Estimates for ideal, clean interfaces

At the ML-predicted r²SCAN+rVV10 level, the TiAl(001)/InGaN2(010) [wurtzite (10-10)] interface (remark: this method failed a lab check: work of separation) shows an interface separation energy of 3.7 J/m^2.

At the ML-predicted r²SCAN+rVV10 level, Zr-terminated orthorhombic perovskite-structured SrZrO3(101) covered by Mg(0001) (remark: this method failed a lab check: a work of adhesion's change between two substrates) shows a work of interfacial separation per unit area of 0.9 J/m^2.

According to ML-predicted r²SCAN+rVV10, the MgAl2O4(100)/BaMoO4(001) interface has an interface separation energy of 1.9 J/m^2.

At the ML-predicted r²SCAN+rVV10 level, P63/mmc Ho(10-11) on P6/mmm YSi2(11-20) shows an interface separation energy of 2.5 J/m^2.

According to ML-predicted r²SCAN+rVV10, the Ti2GaC(0001)/YPd3(111) interface has an interface separation energy of 3.8 J/m^2.

At the ML-predicted r²SCAN+rVV10 level, the Ba2Nb5O9(001)/Sr(10-11) interface shows an interface separation energy of 2.1 J/m^2.

At the ML-predicted r²SCAN+rVV10 level, the TaIr3(111)/PaIr3(100) interface shows an interface separation energy of 5.1 J/m^2.

According to ML-predicted r²SCAN+rVV10, the polar orthorhombic ZrO2(110)/MgTe(11-20) interface has an interface separation energy of 0.9 J/m^2.